Surrogate-model predictions

{"compound": "orthorhombic Y3TaO7(100) deposited on antifluorite Na2O(110)", "method": "estimated r²SCAN+rVV10", "work of separation [J m-2]": 1.3}
{"compound": "I4/m Nb5Se4(110) on P6/mmm YGa2(10-11)", "method": "estimated r²SCAN+rVV10", "work of separation [J m-2]": 1.3}
{"compound": "hexagonal Pd2Si(0001) deposited on monoclinic Ta2O5(100)", "method": "estimated r²SCAN+rVV10", "remark": "this method failed a lab check: work of separation", "work of separation [J m-2]": 1}
{"compound": "rhombohedral Pt2Te3(0001) deposited on cubic ScPd3(100)", "method": "estimated r²SCAN+rVV10", "work of separation [J m-2]": 1.8}
{"compound": "cubic Cu3Au(111) deposited on trigonal Sm2O2S(0001)", "method": "estimated r²SCAN+rVV10", "remark": "this method failed a lab check: work of separation", "work of separation [J m-2]": 0.9}
{"compound": "hexagonal Hf5Ge3(0001) deposited on cubic ScPt(111)", "method": "estimated r²SCAN+rVV10", "work of separation [J m-2]": 4.1}
{"compound": "monoclinic HgCdO2(100) deposited on orthorhombic InOF(011)", "method": "estimated r²SCAN+rVV10", "work of separation [J m-2]": 1.2}
{"compound": "orthorhombic BaTiO3(100) deposited on orthorhombic RbO(001)", "method": "estimated r²SCAN+rVV10", "work of separation [J m-2]": 0.7}
{"compound": "NaCl-type ErAs(100) deposited on hexagonal Dy(10-10)", "method": "estimated r²SCAN+rVV10", "work of separation [J m-2]": 1.8}
{"compound": "hexagonal NiSb(0001) deposited on antiperovskite Ti3InN(111)", "method": "estimated r²SCAN+rVV10", "work of separation [J m-2]": 3.7}
{"compound": "trigonal Ge2Sb2Te5(0001) deposited on rhombohedral ZnGeO3(0001)", "method": "estimated r²SCAN+rVV10", "work of separation [J m-2]": 0.4}
{"compound": "Pm-3m VTc(110) on I4/mmm Ba4As2O(001)", "method": "estimated r²SCAN+rVV10", "remark": "this method failed a lab check: work of separation", "work of separation [J m-2]": 1.5}